ThGe in #62 | ML-r²SCAN | predicted energy gap: 0.00 eV
Sc2AuN3 in #156 | ML-r²SCAN | predicted energy gap: 0.31 eV
K2Ag2TiTe4 in #132 | ML-r2SCAN+rVV10 | predicted energy gap: 1.04 eV
ScNbSnC in #187 | ML-r²SCAN | predicted energy gap: 0.00 eV
BaNiGa3 in #119 | ML-r²SCAN | predicted energy gap: 0.00 eV
Si6Ni2Ag12PdRh3 in #2 | ML-r²SCAN | predicted energy gap: 0.00 eV
SrMn2C2 in I4/mmm | ML-r²SCAN | predicted energy gap: 0.00 eV
Ti7Cr5B23 in C2/m | ML-r²SCAN | predicted energy gap: 0.00 eV